La$_2$Ir$_4$AuGa$_3$ (P$\bar{4}$m2, #115) / ML-r2SCAN meta-GGA / estimated E$_{gap}$: 0.00 eV
MoSi$_2$ on top of CdSe(10$\bar{1}$0) / ML-r2SCAN with HSE06 band edges (remark: this method failed a lab check) / electron barrier height: -0.07 eV
double-layer RhSe / ML-r2SCAN+rVV10 (remark: this method failed a lab check) / work of separation W$_{sep}$: 0.541 J/m²
Mg$_3$GaO$_4$ (Pmn2$_1$, #31), (1 2 0) surface plane / ML-r2SCAN meta-GGA / vacuum work function: 3.20 eV
ZnS (R3m), F on S's site, in the growth that favours it most / ML-r2SCAN with HSE06 band edges (remark: further charges may be stable) / defect formation energy with E$_F$ halfway between the VBM and CBM: 1.02 eV
Gd$_3$TlO (Pm$\bar{3}$m, #221) / ML-r2SCAN meta-GGA / estimated E$_{gap}$: 0.00 eV
Cs$_2$Rb$_3$Br$_5$ (P2$_1$, #4) / ML-r2SCAN+rVV10 / formation enthalpy: -1.99 eV/atom
NaNbO$_3$/SrSnO$_3$ heterojunction grown on SrTiO$_3$(001) / an ML model of a dielectric-dependent hybrid+SOC (remark: this method failed a lab check) / valence band offset E$_v$(NaNbO$_3$) − E$_v$(SrSnO$_3$): 0.57 eV
SrAg2V4O12 (P4/nbm) / ML-r2SCAN meta-GGA / static dielectric constant ε$_0$: 9.2
MnIn2Co4Ir (Im-3m) / ML-r2SCAN meta-GGA / G: 75 GPa
Mg$_8$NbV$_3$O$_{18}$ (P$\bar{3}$c1, #165), temperature: 300 / ML-r2SCAN meta-GGA / isotope-pure κ$_{ph}$ at room temperature, averaged over directions (BTE, r2SCAN): 4.7 W m⁻¹ K⁻¹
ZrSi$_2$(010) on top of monoclinic ZrO$_2$(110) / ML-r2SCAN+rVV10 with HSE06 band edges (remark: this method failed a lab check) / electron barrier height: 1.02 eV
Ba$_4$Hf$_3$Se$_{10}$ (Fmm2, #42), zinc interstitial (Zn$_{i}$) / an ML model of the study of a defect (r2SCAN, against HSE06's band edges, with one trapped carrier's self-interaction removed) (remark: further charges may be stable) / defect formation energy E$_f$ (E$_F$ at midgap, most favorable chemical potentials): -0.19 eV
Sr$_{0.8}$Zr$_{0.2}$O$_{1.2}$/4H-SiC interface / ML-r2SCAN with hybrid band edges (remark: a learned potential made the glass; this method failed a lab check) / conduction band offset E$_c$(Sr$_{0.8}$Zr$_{0.2}$O$_{1.2}$) − E$_c$(4H-SiC): -0.40 eV
Nb$_4$CoRh$_5$ (P$\bar{1}$, #2) / ML-BEEF-vdW / formation enthalpy: -0.39 eV/atom
amorphous Ta$_{21.2}$P$_5$La$_{3.2}$O$_{70.5}$ / ML-r2SCAN meta-GGA (remark: a learned potential made the glass) / static dielectric constant ε$_0$: 15.7
Ca$_2$SbTe$_6$ (P$\bar{3}$1m, #162), neutral missing calcium atom (v$_{Ca}$), Ca-rich / ML-r2SCAN+rVV10 / energy of formation: 4.99 eV
Au$_3$Zn (P6$_3$/mmc, #194) / ML-r2SCAN meta-GGA / bulk modulus: 143 GPa
UCu$_2$Bi$_3$Sb$_5$ (P3, #143) / ML-HSE06 with spin-orbit coupling / estimated E$_{gap}$: 0.04 eV
amorphous Zn65Te25W10 oxide / ML-r2SCAN+rVV10 (remark: a learned potential made the glass) / per-atom formation energy: -1.62 eV/atom
CaLa$_{14}$V$_2$Cr$_7$O$_{48}$ (P$\bar{1}$, #2) / ML-GW (G₀W₀@r2SCAN) / estimated E$_{gap}$: 4.06 eV
YB$_6$(111) on top of AlN(10$\bar{1}$0) / ML-r2SCAN+rVV10 (remark: this method failed a lab check) / W$_{sep}$: 1.90 J/m²
Na$_3$CoF$_7$ (Cm, #8) / ML-HSE06 hybrid DFT / electronic part of the relative permittivity (ε$_{el}$): 2.30
Y$_{0.7}$P$_{0.3}$O$_{1.8}$/1L WSe$_2$ interface / ML-r2SCAN with hybrid band edges (remark: a learned potential made the glass; this method failed a lab check) / conduction band offset E$_c$(Y$_{0.7}$P$_{0.3}$O$_{1.8}$) − E$_c$(WSe$_2$): 2.72 eV
Cmmm Ta5B6(111) on Fd-3m C(111), fit 3 / ML-r2SCAN+rVV10 (remark: this method failed a lab check) / W$_{sep}$: 5.58 J/m²
Sr$_3$V$_3$Fe$_2$AgTe$_9$ (P2$_1$/m, #11) / ML-r2SCAN meta-GGA / G: 19.6 GPa
C$_6$H$_{16}$Br$_4$N$_2$Pb (P2$_1$/c, #14), (1 0 0) surface plane, from the bulk band edges / ML-HSE06 hybrid DFT / valence band maximum below the vacuum level: 6.37 eV
Sc$_2$NbNi$_3$Mo$_3$ (Amm2, #38) / ML-r2SCAN meta-GGA / estimated E$_{gap}$: 0.00 eV
La$_2$Y$_2$S$_3$ (C2/m, #12) / ML-r2SCAN+rVV10 / estimated E$_{gap}$: 0.00 eV
MgCu3Al2 (P4/mmm) / ML-r2SCAN meta-GGA / formation enthalpy: -0.19 eV/atom
amorphous SiN$_{0.333}$ (2.441 g/cm3) / ML-r2SCAN+rVV10 (remark: a learned potential made the glass) / per-atom formation energy: -0.25 eV/atom
amorphous Hf58Zr33Sr9 oxide / ML-r2SCAN+rVV10 (remark: a learned potential made the glass) / E: 133 GPa